Estimated by a model fitted to DFT

{"formula": "wurtzite AlN", "sg": "P63mc", "case": "Zn on Al's site next to interstitial vanadium (V, which isn't a vacancy)", "xc": "ML-predicted hybrid DFT (HSE06)", "remark": "shallow levels aren't counted", "transition level above valence band (+1/0) [eV]": 3.36}
{"formula": "4H-SiC", "case": "tellurium–chlorine complex (Te_C–Cl_C)", "xc": "surrogate hybrid DFT (HSE06)", "binding energy (positive if they attract) (Cl_C(-1) + Te_C(0) → Cl_C–Te_C(-1)) [eV]": 0.43}
{"formula": "sapphire (Al2O3)", "case": "chromium–chlorine complex (Cr_i–Cl_O)", "xc": "ML-predicted hybrid DFT (HSE06)", "binding energy (positive if they attract) (Cl_O(-1) + Cr_i(-1) → Cl_O–Cr_i(-2)) [eV]": 0.88}
{"formula": "cubic Sc2O3", "case": "iron–iron complex (Fe_i–Fe_i)", "xc": "ML-estimated hybrid DFT (HSE06)", "binding energy (positive if they attract) (Fe_i(+1) + Fe_i(+1) → Fe_i–Fe_i(+2)) [eV]": 0.11}
{"formula": "Ge", "sg": "Fd-3m", "case": "Au migration by the interstitial mechanism, diamond-cubic, charge -1", "xc": "ML-estimated hybrid DFT (HSE06)", "migration barrier [eV]": 0.57}
{"formula": "bixbyite In2O3", "sg": "Ia-3", "case": "zirconium–iron complex (Zr_In–Fe_In)", "xc": "ML-predicted hybrid DFT (HSE06)", "binding energy (positive if they attract) (between neutral defects) [eV]": 0.66}
{"formula": "GaN", "case": "gallium–hafnium complex (Ga_i–Hf_Ga)", "xc": "estimated hybrid DFT (HSE06)", "binding energy (positive if they attract) (Hf_Ga(+1) + Ga_i(+3) → Hf_Ga–Ga_i(+4)) [eV]": -1.05}
{"formula": "cubic BAs", "sg": "F-43m", "case": "Hf on B's site next to interstitial H", "xc": "ML-predicted hybrid DFT (HSE06)", "binding energy (positive if they attract) (Fermi level at the valence band's top) [eV]": 0.05}
{"formula": "β-Ga2O3", "sg": "C2/m", "case": "Cd on Ga's site next to a vacancy of O", "xc": "ML-hybrid DFT (HSE06)", "binding energy (positive if they attract) (Cd_Ga(-1) + v_O(+2) → Cd_Ga–v_O(+1)) [eV]": 1.31}
{"formula": "HfZrO4", "sg": "Pc", "case": "Hf on O's site next to a vacancy of O, an ordered alloy", "xc": "ML-estimated hybrid DFT (HSE06)", "binding energy (positive if they attract) (between neutral defects) [eV]": 1.24}
{"formula": "alpha-quartz SiO2", "sg": "P3221", "case": "C on Si's site next to interstitial Li", "xc": "ML-predicted hybrid DFT (HSE06)", "remark": "shallow levels aren't counted", "transition level below conduction band (-1/-2) [eV]": 0.23}
{"formula": "CuAu-I ordered InGaAs2", "sg": "P-4m2", "case": "P on In's site next to interstitial O, an ordered alloy", "xc": "ML-estimated hybrid DFT (HSE06)", "binding energy (positive if they attract) (between neutral defects) [eV]": 0.61}
{"formula": "A-type La2O3", "case": "strontium–boron complex (Sr_La–B_La)", "xc": "ML-predicted hybrid DFT (HSE06)", "remark": "shallow levels aren't counted", "transition level below conduction band (-1/-3) [eV]": 0.56}
{"formula": "rutile TiO2", "case": "potassium–carbon complex (K_i–C_i)", "xc": "ML-hybrid DFT (HSE06)", "remark": "shallow levels aren't counted", "transition level above valence band (+3/+2) [eV]": 2.31}
{"formula": "cubic BN", "case": "chlorine–yttrium complex (Cl_i–Y_B)", "xc": "ML-hybrid DFT (HSE06)", "remark": "shallow levels aren't counted", "transition level above valence band (+1/0) [eV]": 3.68}
{"formula": "Si", "case": "palladium–nitrogen complex (Pd_Si–N_Si)", "xc": "ML-predicted hybrid DFT (HSE06)", "remark": "shallow levels aren't counted", "transition level below conduction band (0/-1) [eV]": 0.52}